# Learned estimates of DFT results for real and hypothetical materials

* ordered ZnSe0.8S0.2 (R3m), Mg_Zn defect: ML-r2SCAN with HSE06 band edges (remark: further charges may be stable) (+1/0) charge transition level above the VBM 0.0 eV
* AlHfGe (Pnma), (111) slab: ML-r²SCAN work function φ 4.2 eV
* K2Ac3Fe3Co2O13 (Pm), at 300 K: ML-r2SCAN+U κ_L (isotopically pure) 3.0 W m-1 K-1
* Bi3Ga3Sc2S12 (Pnma), (100) slab, from the bulk band edges: ML-HSE valence band maximum below the vacuum level 6.6 eV
* Na2S3 (C2/c): ML-r2SCAN+rVV10 compression modulus 27 GPa
* amorphous Al60Zr40 oxynitride with 31% N: ML-r2SCAN with HSE06's shift (remark: a learned potential made the glass; this method failed a lab check) estimated E_g (Tauc) 3.8 eV
* Pm-3m HfIr3(111) on Im-3m W(111): ML-r2SCAN+rVV10 (remark: this method failed a lab check) separation work 5.1 J/m2
* amorphous Hf45La24Y23Al8 oxynitride with 14% N: ML-r2SCAN+rVV10 (remark: a learned potential made the glass) dens. 7.3 g/cc
* NbAlBi2N (P63/mmc): ML-r²SCAN rigidity modulus 21 GPa
* CuRb3Te2 (R-3c): ML-r²SCAN (remark: without LO-TO splitting) highest-frequency Γ mode without LO–TO splitting 264 cm-1
* Nb (110)/BeO (10-10) interface: ML-r2SCAN+rVV10 with HSE06 band edges (remark: this method failed a lab check) n-type barrier height 4.7 eV
* LaReO4(SiO3) (Iba2), (010) surface: ML-r2SCAN+rVV10 valence band maximum below the vacuum level 8.0 eV